1. Hf-doped Ta2O5 glass (4 cation % Hf): ML-r²SCAN+rVV10 (remark: a learned potential made the glass) formation energy -3.05 eV/atom